Neural-network predictions for possibly hypothetical materials (not simulated directly)

Calculations on triclinic CsAu(TeO4)2 in P-1, no. 2 with ML-r²SCAN yield a mean atomic volume of 17 Å^3/atom.